Neural-network predictions for real and hypothetical materials (not calculations)

Compound; Theory; Remark; Gravimetric density [g/cm3]
a-Hf0.61Nb0.23La0.1Ti0.06O2.065; ML-r2SCAN+rVV10; a learned potential made the glass; 7.61
Al16B15Co65Si4 amorphous alloy; ML-r²SCAN; a learned potential made the glass; 7.20
a-In0.63Sn0.16Si0.11Al0.1O1.635; ML-r2SCAN+rVV10; a learned potential made the glass; 6.06
a-SiAlOxNy (Si:Al = 52:48, O:N = 94:6); ML-r2SCAN+rVV10; a learned potential made the glass; 2.65
amorphous Mg83Zr17 oxynitride with 31% N; ML-r2SCAN+rVV10; a learned potential made the glass; 3.43
a-Ga6Sb25Se69; ML-r2SCAN+rVV10; a learned potential made the glass; 4.98
a-Si0.89Zn0.11O1.89; ML-r2SCAN+rVV10; a learned potential made the glass; 2.41
a-TiHfOxNy (Ti:Hf = 51:49, O:N = 77:23); ML-r2SCAN+rVV10; a learned potential made the glass; 7.08
a-Zr0.55Si0.45O2; ML-r2SCAN+rVV10; a learned potential made the glass; 3.97
a-Si0.55Zn0.32W0.13O1.81; ML-r2SCAN+rVV10; a learned potential made the glass; 3.69
Fe53Ni27P20 amorphous alloy; ML-r²SCAN; a learned potential made the glass; 7.45
a-As28Ge39Se33; ML-r2SCAN+rVV10; a learned potential made the glass; 4.80
a-Zr0.55Al0.27Hf0.18O1.865; ML-r2SCAN+rVV10; a learned potential made the glass; 5.80
a-Al0.66Si0.22Ba0.12O1.55; ML-r2SCAN+rVV10; a learned potential made the glass; 3.24
amorphous Ge64Si19Ga17 oxide; ML-r2SCAN+rVV10; a learned potential made the glass; 3.53
amorphous Sn17Te64Se19; ML-r2SCAN+rVV10; a learned potential made the glass; 5.69